Surrogate-model predictions

| Crystal | Case | Functional | Complex binding energy for total charge +3 [eV] |
|---|---|---|---|
| monoclinic HfO2 | F on O's site next to interstitial Co | estimated HSE06 | -0.45 |